Machine-learning estimates, not calculations

{"compound": "Fd-3m HfW2(110) on Fd-3m ZrMo2(110)", "method": "ML-estimated r2SCAN+rVV10", "work of separation (WoS) [J m⁻²]": 6.9}